A fitted model's guesses for known or invented materials:

With ML-r2SCAN, we obtain for SrAgAu (space group C2/m, no. 12) a permittivity at 633 nm (ε2) of 16.
With ML-r2SCAN, we obtain for Ba3La21In16Ni32 (space group Amm2) a mean sound speed of 2.0 km/s.